Estimates for ideal, clean interfaces

Task: estimate the ML-predicted r²SCAN+rVV10 result for a cubic Co₂MnSi(110)/orthorhombic NiGe(101) junction.
Answer: work of separation 3.4 J/m²

Task: estimate the ML-predicted r²SCAN+rVV10 result for Pbca ZnAs(010) on Fm-3m NaI(110).
Answer: work of separation 0.4 J/m²

Task: estimate the ML-predicted r²SCAN+rVV10 result for I-42d CuGaSe2(110) on I-42d ZnGeP2(101).
Answer: work of separation 0.8 J/m²

Q: What does ML-predicted r²SCAN+rVV10 give for P63/mmc Ti(0001) on P-3m1 La2O3(01-11) (remark: this method failed a lab check: work of separation)?
A: The work of separation is 1.8 J/m².

Task: estimate the ML-predicted r²SCAN+rVV10 result for TiAl(101) on Ca-ended CaZrO3(010) (orthorhombic perovskite structure) (remark: this method failed a lab check: a work of adhesion's change between two substrates).
Answer: work of separation 1.4 J/m²

Q: What does ML-predicted r²SCAN+rVV10 give for a rhombohedral MgTiO₃(0001)/trigonal SrMg₂Bi₂(0001) junction?
A: The work of separation is 1.7 J/m².

Q: What does ML-predicted r²SCAN+rVV10 give for a CsCl-type HoHg(110)/CrB-type TaB(001) junction?
A: The work of separation is 3 J/m².

Q: What does ML-predicted r²SCAN+rVV10 give for Pm-3m ScPt3(100) on Pnma Ir2Si(100)?
A: The work of separation is 4.4 J/m².

Task: estimate the ML-predicted r²SCAN+rVV10 result for a cubic ScB₁₂(110)/cubic CdS(110) junction (remark: this method failed a lab check: work of separation).
Answer: work of separation 1.6 J/m²

Q: What does ML-predicted r²SCAN+rVV10 give for a cubic CsCl(100)/cation-ordered rock-salt Li₃NbO₄(100) junction?
A: The work of separation is 0.3 J/m².

Q: What does ML-predicted r²SCAN+rVV10 give for Fm-3m PbTe(100) on I23 Bi12GeO20(100)?
A: The work of separation is 0.5 J/m².

Task: estimate the ML-predicted r²SCAN+rVV10 result for Zr(0001) on PbF2(110) (fluorite structure) (remark: this method failed a lab check: a work of adhesion's change between two substrates).
Answer: work of separation 2.5 J/m²

Task: estimate the ML-predicted r²SCAN+rVV10 result for the CuZn(110)/LiYF₄(112) interface (remark: this method failed a lab check: a work of adhesion's change between two substrates).
Answer: work of separation 0.4 J/m²

Q: What does ML-predicted r²SCAN+rVV10 give for a 1T'-MoTe₂(001)/orthorhombic Zn₂SnO₄(101) [spinel (111)] junction (remark: this method failed a lab check: work of separation)?
A: The work of separation is 0.8 J/m².

Q: What does ML-predicted r²SCAN+rVV10 give for a cubic LaNi₂(111)/rhombohedral Al₄C₃(0001) junction (remark: this method failed a lab check: work of separation)?
A: The work of separation is 1.7 J/m².

Task: estimate the ML-predicted r²SCAN+rVV10 result for a bcc W(100)/body-centered tetragonal In(110) junction.
Answer: work of separation 3.5 J/m²

Q: What does ML-predicted r²SCAN+rVV10 give for an orthorhombic Ru₂Si(001)/cubic NbC(100) junction?
A: The work of separation is 3 J/m².

Q: What does ML-predicted r²SCAN+rVV10 give for a hexagonal WN(0001)/trigonal AlPO₄(0001) junction (remark: this method failed a lab check: work of separation)?
A: The work of separation is 2.2 J/m².

Q: What does ML-predicted r²SCAN+rVV10 give for a tetragonal WSi₂(110)/rhombohedral Ti₅Al₂C₃(0001) junction?
A: The work of separation is 4.8 J/m².

Q: What does ML-predicted r²SCAN+rVV10 give for the RuAl(110)/Ti₅Si₃(101̄0) interface (remark: this method has passed no lab check, and failed one on pairs that react)?
A: The work of separation is 4.9 J/m².

Task: estimate the ML-predicted r²SCAN+rVV10 result for Ca(001) on ThO2(111) (fluorite structure) (remark: this method failed a lab check: a work of adhesion's change between two substrates).
Answer: work of separation 0.9 J/m²

Task: estimate the ML-predicted r²SCAN+rVV10 result for Pnma SrRuO3(100) on R-3c LaAlO3(11-20) (remark: this method failed a lab check: work of separation).
Answer: work of separation 3.9 J/m²

Task: estimate the ML-predicted r²SCAN+rVV10 result for a tetragonal Ti₃Ge(101)/rhombohedral ZnSnF₆(011̄2) junction (remark: this method failed a lab check: work of separation).
Answer: work of separation 3.6 J/m²

Q: What does ML-predicted r²SCAN+rVV10 give for a hexagonal PtSn(101̄0)/rhombohedral BaTiO₃(112̄0) junction (remark: this method failed a lab check: work of separation)?
A: The work of separation is 1 J/m².

Q: What does ML-predicted r²SCAN+rVV10 give for a MAX-phase Zr₂InN(0001)/L10 MnPt(110) junction?
A: The work of separation is 4.1 J/m².

Task: estimate the ML-predicted r²SCAN+rVV10 result for P4/mmm FeNi(001) on Pm-3m Ni3Si(110).
Answer: work of separation 4.9 J/m²

Q: What does ML-predicted r²SCAN+rVV10 give for P6/mmm ScB2(10-11) on F-43m ScPtSb(110) (remark: this method failed a lab check: work of separation)?
A: The work of separation is 2.3 J/m².

Task: estimate the ML-predicted r²SCAN+rVV10 result for a cubic LaRh₂(111)/fcc Cu(111) junction.
Answer: work of separation 2.6 J/m²

Q: What does ML-predicted r²SCAN+rVV10 give for a monoclinic Nb₆C₅(021)/orthorhombic Si₂N₂O(100) junction (remark: this method failed a lab check: work of separation)?
A: The work of separation is 2.5 J/m².

Q: What does ML-predicted r²SCAN+rVV10 give for a tetragonal Sn(110)/monoclinic Te₂O₅(100) junction (remark: this method failed a lab check: work of separation)?
A: The work of separation is 1.8 J/m².

Task: estimate the ML-predicted r²SCAN+rVV10 result for a bcc W(100)/orthorhombic PdSe₂(001) junction (remark: this method failed a lab check: work of separation).
Answer: work of separation 2.8 J/m²

Q: What does ML-predicted r²SCAN+rVV10 give for a TiSi₂(010) (Cmcm)/hexagonal YGa₂(0001) junction?
A: The work of separation is 3.1 J/m².